the Mg-V compound Mg3V (P42/n, tetragonal) was studied in ML-DFT (r2SCAN), where its formation enthalpy equals 0.14 eV/atom.
SrCdO2 (I-42d) (at 300 K) was studied in ML-DFT (r2SCAN), where its isotopically pure lattice thermal conductivity equals 4.8 W m-1 K-1.
Within ML-DFT (r2SCAN), the (100) surface of Sc2In3 (P21/m) is found to have a vacuum work function of 3.96 eV.
Within ML-r²SCAN+rVV10 with HSE06 band edges, Mn vacancy in MnAs4Se8 (F-43m) (in the growth that favours it most) (remark: further charges may be stable) is found to have a formation energy ΔEf with the Fermi level at the center of the bandgap of 0.19 eV.
Within ML-r²SCAN+rVV10, 1L-WSi2N4/TiC(100) is found to have an ideal work of separation (unrelaxed) of 0.40 J/m2.
Within ML-DFT (r2SCAN), Li2Al2CdHg3Te8 (P312, trigonal) is found to have a mh* of 0.76 m_e.
Ca3Tc3NiAgO16 (C2/m, monoclinic) was studied in ML-r²SCAN+U+rVV10, where its K0 equals 61 GPa.
the interface of Al0.125Ga0.875As0.625Sb0.375 with ZnSe, pseudomorphic on GaAs(001) was studied in ML-HSE06 + SOC (remark: this method failed a lab check), where its valence band offset of the first layer with respect to the second layer equals 1.45 eV.